# Output of a DFT surrogate for possibly hypothetical materials

glassy Ti-doped SiO₂ (13 cation % Ti) by ML-r²SCAN with HSE06's shift (remark: a learned potential made the glass; this method failed a lab check) → estimated optical band gap (Tauc) 5.14 eV
a-SiO₂/a-HfO₂ interface with Tb–Nd oxide interlayer (cation ratio 75:25) by ML-r²SCAN (remark: a learned potential made the glass; this method failed a lab check; the HfO2 is largely crystalline) → threshold-voltage change (ΔVTH) -0.461 V
In0.6875Al0.3125As/AlAs0.25Sb0.75 on InP(001) by ML-HSE06 + SOC (remark: this method failed a lab check) → valence band offset (In₀.₆₈₇₅Al₀.₃₁₂₅As relative to AlAs₀.₂₅Sb₀.₇₅) -0.38 eV
In0.4375Al0.0625Ga0.5As/In0.875Ga0.125P on InP(001) by ML-HSE06 + SOC (remark: this method failed a lab check) → conduction band offset (In₀.₈₇₅Ga₀.₁₂₅P relative to In₀.₄₃₇₅Al₀.₀₆₂₅Ga₀.₅As) 0.23 eV
Zr₂Rh₂GeTe in P4̄m2 by ML-r²SCAN → elastic shear modulus 66 GPa
glassy Ge-Se-As-S (35 at.% Se, 22 at.% As and 8 at.% S, balance Ge) by ML-r²SCAN+rVV10 (remark: a learned potential made the glass) → elastic modulus (E) 27.9 GPa
Sb in I4₁/amd, dilute Fe impurity by ML-r²SCAN → heat of solution ΔH_sol from the pure element 1.23 eV
glassy hafnium aluminum scandium oxide (Hf₀.₄₈Al₀.₃Sc₀.₂₂O₁.₇₄) by ML-r²SCAN+rVV10 (remark: a learned potential made the glass) → elastic modulus (E) 149 GPa
Bi-Ta compound BiTa₂ in P3̄m1, (0001) face by ML-r²SCAN+rVV10 → electron work function 4.21 eV
amorphous Ge13Si5Te71S11 by ML-r²SCAN+rVV10 (remark: a learned potential made the glass) → elastic modulus (E) 18.6 GPa
LiSiBS4 in I-4 by ML-r²SCAN → electron effective mass m* 0.67 m_0
Ba-Zn-Ga compound BaZn₂Ga₂ in P4/nmm by ML-r²SCAN → plasma energy 5.16 eV
HfO₂ with a crystalline Co₃V metal gate, with 7 O/nm² at the interface by ML-r²SCAN (remark: a learned potential made the glass) → work of separation with slabs frozen at the interface geometry 3.00 J/m^2
BaSc₃InN₂ (barium scandium indium nitride) in P4/nmm, neutral nitrogen vacancy defect (v_N), under nitrogen-rich conditions by ML-r²SCAN → formation energy E_f 4.37 eV
FeTaMoO₆ (iron tantalum molybdenum oxide) in P4₂nm by ML-HSE → clamped-ion dielectric permittivity ε(∞) 5.99
Ti₃Se₂S₄ in C2/m by ML-r²SCAN → compression modulus 32.2 GPa
Zn₂TiO₄ (zinc titanium oxide) in P4₃22, interstitial hydrogen (Hᵢ) by ML-HSE (remark: further charges may be stable) → (0/+) donor level above the valence band 3.58 eV
YNi/c-BN (110) by ML-r²SCAN → specific interface energy γi 2.66 J/m^2
YF₃ (yttrium fluoride) in P6₃/m, interstitial lithium (Liᵢ) by ML-r²SCAN with HSE06 band edges (remark: further charges may be stable) → (0/+) donor level above the valence band 8.62 eV
Ba7P4Ge9 in Fmm2 by ML-r²SCAN → plasma energy 1.96 eV
CsC6O3NH2Cl2 in P-1, Cs migration by the vacancy mechanism, charge: 1, path: the easiest by ML-r²SCAN+rVV10 on a learned potential's paths → activation barrier for hopping 0.49 eV
Ca(111) on Ru-ended RuSi(111) (caesium chloride structure) by ML-r²SCAN+rVV10 (remark: this method failed a lab check) → interface separation energy 2.52 J/m^2
Sc₆SbO₁₂ in R3̄ by ML-r²SCAN (remark: without LO-TO splitting) → highest phonon wavenumber at q = 0 (without LO–TO splitting) 716 cm-1
ZrO₂ with a largely disordered Re₃Y metal gate, with 2 O/nm² at the interface by ML-r²SCAN (remark: a learned potential made the glass) → work of separation with slabs frozen at the interface geometry 4.29 J/m^2